Machine-learning estimates for known or invented materials (not first-principles results)

[ML-r2SCAN+rVV10 with HSE06 band edges] cubic AgI (110)/tetragonal AlInAs₂ (001) [zincblende (100)] heterojunction: valence-band offset (AgI minus AlInAs₂) = -0.62 eV
[ML-r2SCAN+rVV10 with HSE06 band edges] orthorhombic CaSnO₃ (100)/cubic Cu₃TaS₄ (100) heterojunction: valence-band offset (CaSnO₃ minus Cu₃TaS₄) = -2.16 eV
[ML-r2SCAN+rVV10 with HSE06 band edges] cubic LuN (100)/rhombohedral NaYS₂ (0001) heterojunction: valence-band offset (LuN minus NaYS₂) = 1.26 eV
[ML-r2SCAN+rVV10 with HSE06 band edges] cubic KMgF₃ (100)/monoclinic CaTiSiO₅ (100) heterojunction: valence-band offset (KMgF₃ minus CaTiSiO₅) = -2.04 eV
[ML-r2SCAN+rVV10 with HSE06 band edges] tetragonal AlInAs₂ (100) [zincblende (110)]/monoclinic Cu₂SiSe₃ (010) heterojunction: valence-band offset (AlInAs₂ minus Cu₂SiSe₃) = -0.14 eV
[ML-r2SCAN+rVV10 with HSE06 band edges] tetragonal HfSiO₄ (101)/rhombohedral RbIO₃ (11-20) heterojunction: valence-band offset (HfSiO₄ minus RbIO₃) = -0.30 eV
[ML-r2SCAN+rVV10 with HSE06 band edges] cubic ZnTe (100)/hexagonal MoTe₂ (0001) heterojunction: valence-band offset (ZnTe minus MoTe₂) = 0.59 eV
[ML-r2SCAN+rVV10 with HSE06 band edges] Pnnm RuP2(001) on P4/nmm SnO(001): valence-band offset (RuP₂ minus SnO) = -0.27 eV